Estimates, from a fitted model

For each compound: ML-estimated band gap [eV]; ML-estimated Debye temperature [kelvins]
Ba0.92Mn0.08CrF5 | 4.1, 322
Ga2CuPbSe6 | 1.4, 198
ZnAl2PbS5 | 2.9, 270
Sr2V2Te2O11 | 3.1, 321
InAg1.19Tl0.56Sb5.75Se11 | 0.9, 172
Dy3In0.5SiS6.5Se0.5 | 2.5, 283
Pt0.99Pd0.08Se1.9S0.1 | 0.8, 205
Gd3.8B0.2GaSbS9 | 2.3, 268